FCu (space group R-3m) by ML-r²SCAN+rVV10 => C11 80 GPa
Ca2TlSe2 (space group I4/mmm) by ML-r²SCAN => C11 69 GPa
LaLi3At6 (space group C2/m) by ML-r²SCAN+rVV10 and r²SCAN => C11 26 GPa
RuCu5 (space group Cmmm) by ML-r²SCAN => C11 230 GPa
CrAcOSe2 (space group C2/m) by ML-r²SCAN => C11 152 GPa
Si8H24Ag5N34 (space group P-1) by ML-r²SCAN+rVV10 => C11 72 GPa
Mg4Ti3MnB12 (space group P3m1) by ML-r²SCAN => C11 487 GPa
PdMg3Ac2 (space group R-3m) by ML-r²SCAN => C11 64 GPa
ScY15Te24 (space group C2) by ML-r²SCAN and HSE06 => C11 72 GPa
TiNb5Co6 (space group Immm) by ML-r²SCAN => C11 285 GPa
K3CoCl5 (space group I4/mcm) by ML-r²SCAN+U+rVV10 => C11 30 GPa
Al3MgY2 (space group P63/mmc) by ML-r²SCAN => C11 144 GPa